cubic SiGe(110) deposited on rhombohedral Ca₂PI(101̄4), coincidence cell 2 / ML-r2SCAN+rVV10 with HSE06 band edges / valence offset (film less substrate): 1.05 eV
cubic CdSe(110) deposited on cubic Ge(110), coincidence cell 2 / ML-r2SCAN+rVV10 with HSE06 band edges / valence offset (film less substrate): -1.53 eV
trigonal BeF₂(101̄1) deposited on monoclinic Cu₂SnS₃(010) / ML-r2SCAN+rVV10 with HSE06 band edges / valence offset (film less substrate): -6.41 eV
tetragonal MnF₂(110) deposited on orthorhombic In₄Se₃(010) / ML-r2SCAN+rVV10 with HSE06 band edges / valence offset (film less substrate): -2.26 eV
SiO₂(110) (I4̄2d) deposited on tetragonal Rb₂HgO₂(101) / ML-r2SCAN+rVV10 with HSE06 band edges / valence offset (film less substrate): -4.05 eV
hexagonal WS₂(0001) deposited on β-SiB₃(010) / ML-r2SCAN+rVV10 with HSE06 band edges / valence offset (film less substrate): 0.82 eV
pyrochlore Gd₂Ti₂O₇(100) deposited on rock-salt TmN(100) / ML-r2SCAN+rVV10 with HSE06 band edges (remark: 4f levels left out) / valence offset (film less substrate): -2.84 eV
R-3m Ca2PI(10-14) on Fd-3m Si(100), fit 2 / ML-r2SCAN+rVV10 with HSE06 band edges / valence offset (film less substrate): -0.70 eV
cubic ZnAl₂O₄(111) deposited on rhombohedral Ba₃As₂O₈(0001) / ML-r2SCAN+rVV10 with HSE06 band edges / valence offset (film less substrate): 1.55 eV
P-4m2 HgCdTe2(112) [zincblende (110)] on Pm-3m BaSnO3(110) / ML-r2SCAN+rVV10 with HSE06 band edges / valence offset (film less substrate): 2.54 eV
fluorite CaF₂(111) deposited on orthorhombic GeS(001), coincidence cell 3 / ML-r2SCAN+rVV10 with HSE06 band edges / valence offset (film less substrate): -4.57 eV
monoclinic Nb₂O₅(001) deposited on SiO₂(100) (P4₁2₁2) / ML-r2SCAN+rVV10 with HSE06 band edges / valence offset (film less substrate): 0.46 eV
cubic SrTiO₃(100) deposited on cubic TiPtSn(100) / ML-r2SCAN+rVV10 with HSE06 band edges / valence offset (film less substrate): -2.75 eV
cubic BaF₂(110) deposited on rhombohedral LaAlO₃(112̄0) / ML-r2SCAN+rVV10 with HSE06 band edges / valence offset (film less substrate): -2.97 eV
trigonal MgBr₂(0001) deposited on cubic GeTe(100) / ML-r2SCAN+rVV10 with HSE06 band edges / valence offset (film less substrate): -3.67 eV
Fm-3m HfO2(110) on Pnma Sb2S3(100) / ML-r2SCAN+rVV10 with HSE06 band edges / valence offset (film less substrate): -1.70 eV